Surrogate-model predictions

[estimated HSE06 hybrid DFT] monoclinic HfO₂, silicon-vacancy pair (Si_O–V_Hf): association energy (> 0 is attractive) for Si_O⁶⁺ + V_Hf²⁻ -> (Si_O-V_Hf)⁴⁺ = 8 eV
[ML-HSE06 hybrid DFT] CaF₂ (Fm-3m, No. 225), barium-phosphorus pair (Ba_Ca–P_F): association energy (> 0 is attractive) for EF = Ev + Eg/2 = 0.59 eV